Estimates, from a fitted model

Columns: ML-estimated band gap [electron-volts]; ML-estimated Debye temperature θ_D [K]
B4WO8 3.2 610
BeFe2O4 2.0 660
GdTmS3 2.2 270
Bi4ClI2.91Br0.09O4 [P4/nmm] 1.8 160
Te0.7Se0.3 0.71 150
Fe0.1Ge2Mn0.9O6Sr 3.1 410
Rb3Co2SbO6 2.3 270
MnH4C2 3.6 390
H0.46V0.54Co0.46O2 2.1 460
La0.6Sm0.4BO3 6.3 460
La0.01Y0.99SeBO2 3.4 260
Hg0.27Zn0.73Te 1.2 190
Zn0.95Cd0.05S [F-43m] 3.5 330
LiGa0.7Y0.3Se2O6 5.2 350
RbTbS4 2.4 260
CdBiIO2 2.6 180